A fitted model's guesses for possibly hypothetical materials:

With ML-r2SCAN meta-GGA, we obtain for KRbNa2Mg4P4 (P4/nmm) an ε(0) of 11.9. Calculations on zinc tetraborate (No. 62) with ML-r2SCAN meta-GGA yield an ε(0) of 8.5.